WReNbTa12Ca (Cmmm) was studied in ML-DFT-r2SCAN, where its plasma frequency ωp equals 4.49 eV.
ZnPd2Sr4 (Cm) was studied in ML-DFT-r2SCAN, where its plasma frequency ωp equals 2.31 eV.
Within ML-r2SCAN, from the Fermi surface, Te3Hg (P-3m1) is found to have a direction-averaged plasma frequency of 6.32 eV.
PtPdCo2S8 (C2/m) was studied in ML-r2SCAN+rVV10, from the Fermi surface, where its direction-averaged plasma frequency equals 2.11 eV.
Within ML-DFT-r2SCAN, Mo2IrNiCo2Rh2 (P-4m2) is found to have a plasma frequency ωp of 3.52 eV.
Within ML-DFT-r2SCAN, RhLuPO (P4/nmm) is found to have a plasma frequency ωp of 3.71 eV.
Within ML-DFT-r2SCAN, BiPt2Ca2 (C2/c) is found to have a plasma frequency ωp of 2.86 eV.
Within ML-DFT-r2SCAN, Sr6Ti3CrAgPt14Au (P2/m) is found to have a plasma frequency ωp of 2.46 eV.
NbTa12ScGe12 (C2/m) was studied in ML-DFT-r2SCAN, where its plasma frequency ωp equals 2.68 eV.
Ga2IrNiAc (P4/nmm) was studied in ML-DFT-r2SCAN, where its plasma frequency ωp equals 3.87 eV.
Th2Cu4Sc (Cmmm) was studied in ML-DFT-r2SCAN, where its plasma frequency ωp equals 3.71 eV.
Within ML-r2SCAN+rVV10, Sn4Te2Se3 (Cmce) is found to have a plasma frequency ωp of 2.45 eV.
Au4Ag5Cu3Ga12Al3 (P-1) was studied in ML-DFT-r2SCAN, where its plasma frequency ωp equals 5.26 eV.
Rh6Ir2ZnAl12Sc4 (P31m) was studied in ML-DFT-r2SCAN, where its plasma frequency ωp equals 3.72 eV.
AuGe13Si17P (Pm) was studied in ML-DFT-r2SCAN, where its plasma frequency ωp equals 1.13 eV.
Pt2Pd3Al6Sc3YLa (Amm2) was studied in ML-DFT-r2SCAN, where its plasma frequency ωp equals 3.28 eV.
Within ML-DFT-r2SCAN, ZnPt12Ru3 (P4/mmm) is found to have a plasma frequency ωp of 3.91 eV.
Ni4TiSc2Ge2Si2 (Immm) was studied in ML-DFT-r2SCAN, where its plasma frequency ωp equals 2.42 eV.
Within ML-DFT-r2SCAN, Y3SrGe8 (P-4m2) is found to have a plasma frequency ωp of 4.12 eV.
Ba2Bi5Ir2Pd (P-1) was studied in ML-r2SCAN+rVV10, where its plasma frequency ωp equals 2.65 eV.
Within ML-DFT-r2SCAN, Zn15Rh2Sn2 (R-3m) is found to have a plasma frequency ωp of 4.11 eV.
Within ML-DFT-r2SCAN, Mg2YCaBa8 (R3m) is found to have a plasma frequency ωp of 1.33 eV.
Sc3Ga2 (P4/mmm) was studied in ML-DFT-r2SCAN, where its plasma frequency ωp equals 2.72 eV.
LiFe6Ge5 (R-3m) was studied in ML-DFT-r2SCAN, where its plasma frequency ωp equals 2.07 eV.